Estimates, from a fitted model

Actually the ML-estimated heat of formation of monoclinic CAs₃N₄I₇ (P2₁/c, monoclinic) is 0.18 eV/atom.

Actually the ML-estimated heat of formation of Sc₃Mn is -0.12 eV/atom.